Estimates from a network trained on simulations for known or invented materials.

1. Y11Mn4Tl9 [Cmmm, #65], (010) surface plane: ML-r2SCAN meta-GGA surface energy 1.05 J/m²